1. amorphous Si81Th19 oxide: ML-r2SCAN+rVV10 (remark: a learned potential made the glass) mass density ρm 3.3 g/cm3
2. W0.6Y0.4 glass: ML-r2SCAN (remark: a learned potential made the glass) mass density ρm 10.9 g/cm3
3. amorphous Hf89Y8Si3 oxide: ML-r2SCAN+rVV10 (remark: a learned potential made the glass) mass density ρm 9.0 g/cm3
4. In49Se34Si17 glass: ML-r2SCAN+rVV10 (remark: a learned potential made the glass) mass density ρm 5.5 g/cm3
5. amorphous Ta61Zn22Sn12Ir5 oxide: ML-r2SCAN+rVV10 (remark: a learned potential made the glass) mass density ρm 7.4 g/cm3
6. Ni0.6P0.4 glass: ML-r2SCAN (remark: a learned potential made the glass) mass density ρm 6.5 g/cm3
7. Ge29Sn53W18 glass: ML-r2SCAN+rVV10 (remark: a learned potential made the glass) mass density ρm 7.7 g/cm3
8. amorphous O28Co36Ga24B12: ML-r2SCAN (remark: a learned potential made the glass) mass density ρm 6.0 g/cm3
9. Si0.72In0.28OxNy glass (N/(N+O) = 0.3): ML-r2SCAN+rVV10 (remark: a learned potential made the glass) mass density ρm 3.8 g/cm3
10. Zr0.85Al0.15OxNy glass (N/(N+O) = 0.64): ML-r2SCAN+rVV10 (remark: a learned potential made the glass) mass density ρm 5.3 g/cm3
11. La0.55Y0.34Ta0.11O1.61 glass: ML-r2SCAN+rVV10 (remark: a learned potential made the glass) mass density ρm 6.2 g/cm3
12. B0.89W0.11O1.665 glass: ML-r2SCAN+rVV10 (remark: a learned potential made the glass) mass density ρm 2.7 g/cm3